La7Nd8Ti (R3m), (0001) surface by ML-DFT-r2SCAN => vacuum work function 3.13 eV
Ni15PdAl4 (P4/mmm), (212) surface by ML-DFT-r2SCAN => vacuum work function 4.72 eV